# Neural-network predictions for real and hypothetical materials

[ML-r2SCAN with hybrid band edges] a-Zr0.6Pr0.4O1.8/SiGe (remark: a learned potential made the glass; this method failed a lab check; 4f levels left out): electron barrier = 1.93 eV
[ML-r2SCAN with hybrid band edges] a-Zr0.6Ba0.4O1.6/Si3Ge (remark: a learned potential made the glass; this method failed a lab check): electron barrier = 1.75 eV